| crystal | space group | method | remark | result |
|---|---|---|---|---|
| tetragonal Mn1 Mo2 O6 | P4$_2$/mnm | ML-r2SCAN+U | - | electron mass (along c) 1.57 m_e |
| tetragonal Fe2 Ge1 Pd10 Rh3 Sr4 | P4/mmm | ML-DFT-r2SCAN | - | unscreened plasma energy of free electrons 2.75 eV |
| InAlAs$_2$ (001) contacted by Sm | - | ML-r2SCAN with HSE06 band edges | this method failed a lab check; 4f levels left out | hole barrier 1.27 eV |
| HSiTeO5 | P21/c | ML-r2SCAN+rVV10 shifted to the HSE06 gap | - | direct absorption at 589 nm 0.0 per μm |